Every entry in this file is a machine-learned estimate of what the listed functional would return, not a calculated or measured result. Some random noise has been added.

The ML-predicted r2SCAN+rVV10 data give the interfacial work of separation for TiN(001) on Ti-ended 312 MAX-type Ti3AlC2(0001) with Mg at a coverage of 0.41 ML where the two meet (remark: this method has passed no lab check, and failed one on pairs that react) as about 1.7 J/m2.
Entry for a complex of Cl on a host lattice site and an extra Cr atom between lattice sites at nearest-neighbour separation in silicon: ML-predicted HSE06 binding energy (separated minus paired, all defects neutral) = 2.2 eV.
The table lists the ML-predicted HSE06 binding energy (neutral pair relative to its separate neutral parts, positive if bound) for rutile TiO2 containing Fe occupying one Ti site and one C atom in place of a host O atom as nearest neighbours as about 1.9 eV.
In the case of the Al interstitial and Cd substituting for Ge on neighbouring sites in Ge (Fd-3m) (remark: all defects neutral), the defect-defect binding energy from ML-predicted HSE06 is 2.0 eV.
Note that the ML-predicted HSE06 defect-pair binding energy for the Mo monovacancy and interstitial Zr on neighbouring sites in bulk 2H-MoS2 (remark: all defects neutral) is about 5.93 eV.
ML-predicted r2SCAN | Mg substituting for Si at an interface site in the amorphous Sc0.9Hf0.1O1.55/Si(001) stack (remark: an idealized interface; a learned potential made the glass) | segregation energy (energy change on moving the dopant from inside the semiconductor to its most stable interface site) | -2.3 eV
Entry for a single Li interstitial placed at the Ni-on-Si(001) interface (remark: an idealized interface): ML-predicted r2SCAN interfacial dopant segregation energy = -1.2 eV.
ML-predicted r2SCAN work of adhesion (energy per area to part the interface into relaxed surfaces, leaving the impurity where the energy is lower) for the Fe(110)/MgSiN2(100) (β-NaFeO2 structure) junction incorporating 6.2e14 N atoms per square centimetre (remark: not checked against measurements): about 1.4 J/m2.
